Estimated by a model fitted to DFT

ML-r2SCAN+rVV10 run on hexagonal Hf (10-11) on a tetragonal TaP (101) substrate finished: work of separation = 5.15 J/m²
ML-r2SCAN+rVV10 run on orthorhombic Ir2Si (010) on a hexagonal Tm (0001) substrate finished: work of separation = 4.65 J/m²